Approximate values from a learned model for materials that may not exist

Pb(111) on YOF(0001) (rhombohedral oxyfluoride structure); ML-r2SCAN+rVV10 (remark: this method failed a lab check); interfacial cleavage energy: 0.31 J m⁻²
Au2Ga–AlGaSb2(001) interface; ML-r²SCAN; interfacial energy: 0.25 J m⁻²
amorphous Sb0.09S0.91; ML-r2SCAN+D3 (remark: a learned potential made the glass); formation energy per atom (ΔEf): 0.02 eV/atom
Ca4Tl3O9 (space group C2/m, #12), (001) facet; ML-r²SCAN; electron work function: 5.15 eV
Al(100) on PrOBr(001); ML-r2SCAN+rVV10 with HSE06 band edges (remark: this method failed a lab check; 4f levels left out); barrier height ΦBn: 1.88 eV
CdPt5Ba4 (space group C2/m, #12), Pt vacancy diffusion, path: the easiest; ML-r2SCAN on a learned potential's paths; barrier height for migration: 1.55 eV
VAg3O4 (space group R3m, #160), (0001) facet; ML-r2SCAN+rVV10; surface energy γ: 0.65 J m⁻²
C18H15NO2 (space group P-1, #2); ML-DD-r2SCANH; predicted energy band gap: 4.59 eV